Estimated by a model fitted to DFT

Q: What does ML-estimated r2SCAN+rVV10 give for Na (110) bonded to PtCoO2 (11−20) (remark: this method has passed no lab check, and failed one on pairs that react)?
A: The work of separation is 1.6 J/m².

Task: estimate the ML-estimated r2SCAN+rVV10 result for P63/mmc Tc(0001) on P63/mmc Al5C3N(0001) (remark: this method failed a lab check: work of separation).
Answer: work of separation 2.15 J/m²

Q: What does ML-estimated r2SCAN+rVV10 give for RuAl (110) bonded to WO3 (−101) (remark: this method failed a lab check: a work of adhesion's change between two substrates)?
A: The work of separation is 1.1 J/m².

Q: What does ML-estimated r2SCAN+rVV10 give for Fd-3m Bi2Ru2O7(111) on R-3m Sb2Te3(0001) (remark: this method failed a lab check: work of separation)?
A: The work of separation is 0.63 J/m².